Properties predicted by machine learning for real and hypothetical materials

Calculations on Mn2Co6Ni12IrRh3 (Pm) with ML-r²SCAN yield an interband ε2 averaged over 800–2500 nm of 48.9.

With ML-r²SCAN, we obtain for Ba6Mg3In8Ga4Pt6Au3 (Cmm2) an interband ε2 averaged over 800–2500 nm of 38.7.

With ML-r²SCAN, we obtain for LaCo4Hf5 (P4/mmm) an interband ε2 averaged over 800–2500 nm of 29.1.

With ML-r²SCAN, we obtain for Ir3NiLa2 (R-3m) an interband ε2 averaged over 800–2500 nm of 53.8.

Calculations on Y5Se2Pd5 (C2/m) with ML-r²SCAN yield an interband ε2 averaged over 800–2500 nm of 27.0.

Calculations on ZrRhZnAg (F-43m) with ML-r²SCAN yield an interband ε2 averaged over 800–2500 nm of 31.9.

Calculations on Zn3AuBa (Imma) with ML-r²SCAN yield an interband ε2 averaged over 800–2500 nm of 37.3.

With ML-r²SCAN, we obtain for Ag5Nb4 (P-31m) an interband ε2 averaged over 800–2500 nm of 52.5.

With ML-r²SCAN, we obtain for Au3Ag3Zr2 (R32) an interband ε2 averaged over 800–2500 nm of 28.1.

Calculations on AlCo2Si (Fm-3m) with ML-r²SCAN yield an interband ε2 averaged over 800–2500 nm of 4.7.

With ML-r²SCAN, we obtain for La3Ga3CuAs3Pd2Rh3 (I4mm) an interband ε2 averaged over 800–2500 nm of 31.3.

With ML-r²SCAN, we obtain for SnAgTb (Pmma) an interband ε2 averaged over 800–2500 nm of 22.7.

With ML-r²SCAN, we obtain for BaAgIn2Si (P312) an interband ε2 averaged over 800–2500 nm of 24.5.

Calculations on Pt2Sr3Sb4 (C2/m) with ML-r²SCAN+rVV10 yield an interband ε2 averaged over 800–2500 nm of 18.5.

With ML-r²SCAN, we obtain for Ni3Zn3Al5Sc4Zr3 (F-43m) an interband ε2 averaged over 800–2500 nm of 41.2.

Calculations on Tl5Gd3 (Cmcm) with ML-r²SCAN yield an interband ε2 averaged over 800–2500 nm of 46.5.

Calculations on Ag3Sc (P63/mmc) with ML-r²SCAN yield an interband ε2 averaged over 800–2500 nm of 33.3.

Calculations on Pd2Zn3Ca (P21/m) with ML-r²SCAN yield an interband ε2 averaged over 800–2500 nm of 45.6.

With ML-r²SCAN, we obtain for CaNi3Ge (Imma) an interband ε2 averaged over 800–2500 nm of 42.0.

With ML-r²SCAN, we obtain for Cu2V (Immm) an interband ε2 averaged over 800–2500 nm of 34.4.

With ML-r²SCAN, we obtain for Ga4In3PtY2 (P-4m2) an interband ε2 averaged over 800–2500 nm of 43.6.

Calculations on Pt3Zn (C2/m) with ML-r²SCAN yield an interband ε2 averaged over 800–2500 nm of 52.7.

With ML-r²SCAN, we obtain for CuIrCa3 (Pmmn) an interband ε2 averaged over 800–2500 nm of 25.2.

Calculations on InAgAl (P63/mmc) with ML-r²SCAN yield an interband ε2 averaged over 800–2500 nm of 65.5.

Calculations on Ag2Pt3Au (P-3m1) with ML-r²SCAN yield an interband ε2 averaged over 800–2500 nm of 29.8.

Calculations on AuAg2Ca6 (Immm) with ML-r²SCAN yield an interband ε2 averaged over 800–2500 nm of 35.7.

With ML-r²SCAN+rVV10, we obtain for AuCuSr2Sb2 (P-6m2) an interband ε2 averaged over 800–2500 nm of 4.2.

With ML-r²SCAN, we obtain for V2Al3BeHf6 (Fm-3m) an interband ε2 averaged over 800–2500 nm of 32.9.

With ML-r²SCAN, we obtain for SnZnFe (F-43m) an interband ε2 averaged over 800–2500 nm of 34.1.

With ML-r²SCAN, we obtain for Rh2CaGeSi (P4/nmm) an interband ε2 averaged over 800–2500 nm of 44.7.

Calculations on SnYHo (Pnma) with ML-r²SCAN yield an interband ε2 averaged over 800–2500 nm of 22.1.

Calculations on Pd6GaSb (Im-3m) with ML-r²SCAN yield an interband ε2 averaged over 800–2500 nm of 46.3.